Estimated by a model fitted to DFT

estimated HSE gives a P_{Zn}-Cu_{Zn} pair in wurtzite zinc oxide an E_bind (neutral defects, isolated defects minus complex) of 0.76 eV.

estimated HSE gives a Sc_{Hf}-Nb_{Hf} pair in o-hafnium oxide (Pca21, #29) an E_bind ((Nb_{Hf}-Sc_{Hf}) (q = -5) formed from Nb_{Hf} (q = -4) + Sc_{Hf} (q = -1), isolated defects minus complex) of -0.45 eV.

ML-HSE gives Hf_{i} diffusion in cuprite cuprous oxide (Pn-3m, #224) (q=+2) a migration barrier of 0.99 eV.

ML-HSE predicts that Ca on Zn's site next to interstitial F in InGaZnO4 (P2/m) (an ordered alloy) has an E_bind ((Ca_{Zn}-F_{i}) (q = 0) formed from Ca_{Zn} (q = 0) + F_{i} (q = 0), isolated defects minus complex) of 0.58 eV.

surrogate HSE gives a F_{i}-V_{C} pair in 4H-silicon carbide an E_bind ((V_{C}-F_{i}) (q = +3) formed from V_{C} (q = +2) + F_{i} (q = +1), isolated defects minus complex) of 1.88 eV.

ML-HSE gives P on Al's site next to Sb on Al's site in alpha-Al2O3 (R-3c) (remark: shallow levels aren't counted) a (2+/0) charge transition level above the VBM of 4.62 eV.

ML-estimated HSE gives B on In's site next to K on In's site in zinc-blende InP (F-43m) (remark: shallow levels aren't counted) a (0/-) charge transition level above the VBM of 0.45 eV.

ML-predicted HSE predicts that a W_{La}-O_{La} pair in A-type lanthanum oxide has an E_bind (Fermi energy at the conduction band edge, isolated defects minus complex) of -0.38 eV.

ML-estimated HSE gives a Mg_{Ge}-Cd_{Ge} pair in alpha-quartz germanium dioxide an E_bind (neutral defects, isolated defects minus complex) of 2.17 eV.

surrogate HSE predicts that B on W's site next to interstitial Fe in 2H-WSe2 (P63/mmc) has an E_bind ((B_{W}-Fe_{i}) (q = -1) formed from B_{W} (q = -2) + Fe_{i} (q = +1), isolated defects minus complex) of 2.18 eV.

ML-estimated r²SCAN predicts that migration of the O_{Nb}–V_{Nb} pair in bcc niobium (Im-3m, #229) has a migration barrier of 1.04 eV.

ML-HSE gives Y on Ga's site next to interstitial Mn in wurtzite GaN (P63mc) (remark: shallow levels aren't counted) a (2+/+) charge transition level above the VBM of 1.62 eV.

ML-HSE predicts that an O_{C}-Cl_{C} pair in diamond (carbon) (remark: shallow levels aren't counted) has a (+/0) charge transition level above the VBM of 3.56 eV.

surrogate r²SCAN gives Sn_{i} diffusion in bixbyite scandium oxide (Ia-3, #206) (q=+4) a migration barrier of 2.19 eV.

ML-r²SCAN gives Br migration by the interstitial mechanism in WS2 (P63/mmc) (bulk 2H, charge +1) a migration barrier of 0.69 eV.

estimated r²SCAN gives migration of the Li_{Si}–V_{Si} pair in C54 titanium disilicide (Fddd, #70) a migration barrier of 1.26 eV.

ML-HSE predicts that a Li_{i}-Nb_{Zn} pair in sphalerite (zinc sulfide) has an E_bind (neutral defects, isolated defects minus complex) of 1.15 eV.

ML-HSE gives a C_{i}-C_{Zn} pair in cubic zinc selenide an E_bind (neutral defects, isolated defects minus complex) of 2.48 eV.

ML-HSE predicts that a Ti_{Si}-I_{N} pair in β-silicon nitride (P63/m, #176) (remark: shallow levels aren't counted) has a (-/2-) charge transition level above the VBM of 5.09 eV.

ML-HSE predicts that Sb on Al's site next to interstitial H in wurtzite AlN (P63mc) has an E_bind ((Sb_{Al}-H_{i}) (q = +1) formed from Sb_{Al} (q = +2) + H_{i} (q = -1), isolated defects minus complex) of 1.99 eV.

ML-HSE gives C on Si's site next to S on O's site in Si2N2O (Cmc21) an E_bind (Fermi energy at mid-gap, isolated defects minus complex) of 1.32 eV.

ML-predicted HSE predicts that a Mn_{i}-S_{Si} pair in zinc-blende Si0.5Ge0.5 (an ordered alloy) has an E_bind ((S_{Si}-Mn_{i}) (q = +1) formed from S_{Si} (q = 0) + Mn_{i} (q = +1), isolated defects minus complex) of 1.01 eV.

ML-HSE predicts that an Y_{Zr}-As_{O} pair in monoclinic zirconia (remark: shallow levels aren't counted) has a (2+/+) charge transition level above the VBM of 2.36 eV.

surrogate HSE predicts that an O_{As}-Li_{B} pair in cubic boron arsenide has an E_bind (neutral defects, isolated defects minus complex) of 2.98 eV.

surrogate r²SCAN gives migration of the Te_{Ni}–V_{Ni} pair in fluorite-type nickel disilicide (Fm-3m, #225) a migration barrier of 3.27 eV.

surrogate HSE gives a Si_{Te}-N_{Te} pair in zinc telluride (F-43m, #216) an E_bind (neutral defects, isolated defects minus complex) of 0.33 eV.

ML-predicted HSE gives a P_{Si}-Be_{Si} pair in zircon-type hafnium silicate (remark: shallow levels aren't counted) a (0/-) charge transition level above the VBM of 1.41 eV.

surrogate HSE gives a Hf_{Si}-Ag_{Si} pair in quartz (silica) (P3221, #154) an E_bind ((Ag_{Si}-Hf_{Si}) (q = -3) formed from Ag_{Si} (q = -3) + Hf_{Si} (q = 0), isolated defects minus complex) of 0.22 eV.

surrogate HSE gives a K_{i}-Nb_{Sn} pair in tetragonal tin monoxide an E_bind (Fermi energy at the conduction band edge, isolated defects minus complex) of -0.17 eV.

ML-HSE predicts that Ba on B's site next to Ni on B's site in h-BN (P63/mmc) (remark: shallow levels aren't counted) has a (+/0) charge transition level above the VBM of 1.5 eV.

ML-estimated r²SCAN gives Al_{i} diffusion in bulk 2H-molybdenum disulfide (P63/mmc, #194) (q=+3) a migration barrier of 1.17 eV.

ML-predicted HSE gives a Cl_{P}-Cd_{Ga} pair in 3C-gallium phosphide an E_bind (Fermi energy at the conduction band edge, isolated defects minus complex) of 0.51 eV.